Estimates from a network trained on simulations for possibly hypothetical materials (not simulated directly)

At the ML-r²SCAN with HSE06's shift level, a-In38.8Al1.2O60 (remark: a learned potential made the glass; this method failed a lab check) shows an estimated Tauc bandgap E_g of 1.95 eV.
According to ML-r²SCAN with HSE06's shift, a-Hf26.3Si3.6Ta3O67.2 (remark: a learned potential made the glass; this method failed a lab check) has an estimated Tauc bandgap E_g of 5.22 eV.
According to ML-r²SCAN with HSE06's shift, a-SiAsSbSe (atomic ratio Si:As:Sb:Se = 17:22:10:51) (remark: a learned potential made the glass; this method failed a lab check) has an estimated Tauc bandgap E_g of 1.63 eV.
According to ML-r²SCAN with HSE06's shift, a-GeSbSeS (atomic ratio Ge:Sb:Se:S = 8:9:4:79) (remark: a learned potential made the glass; this method failed a lab check) has an estimated Tauc bandgap E_g of 2.07 eV.
According to ML-r²SCAN with HSE06's shift, a-SnTeS (atomic ratio Sn:Te:S = 13:19:68) (remark: a learned potential made the glass; this method failed a lab check) has an estimated Tauc bandgap E_g of 1.10 eV.
At the ML-r²SCAN with HSE06's shift level, amorphous Mo85Si15 oxide (remark: a learned potential made the glass; this method failed a lab check) shows an estimated Tauc bandgap E_g of 3.96 eV.
According to ML-r²SCAN with HSE06's shift, a-Zr13Ta12.3La7.1O67.5 (remark: a learned potential made the glass; this method failed a lab check) has an estimated Tauc bandgap E_g of 4.96 eV.
At the ML-r²SCAN with HSE06's shift level, amorphous Ta40Zr37Al23 oxide (remark: a learned potential made the glass; this method failed a lab check) shows an estimated Tauc bandgap E_g of 4.89 eV.
According to ML-r²SCAN with HSE06's shift, amorphous Y39B32Si29 oxynitride with 32% N (remark: a learned potential made the glass; this method failed a lab check) has an estimated Tauc bandgap E_g of 4.67 eV.
According to ML-r²SCAN with HSE06's shift, amorphous Ti49Nb28Ta17Si6 oxide (remark: a learned potential made the glass; this method failed a lab check) has an estimated Tauc bandgap E_g of 4.16 eV.
According to ML-r²SCAN with HSE06's shift, a-Ba37.6Si8.3O54.1 (remark: a learned potential made the glass; this method failed a lab check) has an estimated Tauc bandgap E_g of 4.09 eV.
According to ML-r²SCAN with HSE06's shift, a-Li33.1Y11.4B9.8O40.7N5 (remark: a learned potential made the glass; this method failed a lab check) has an estimated Tauc bandgap E_g of 4.81 eV.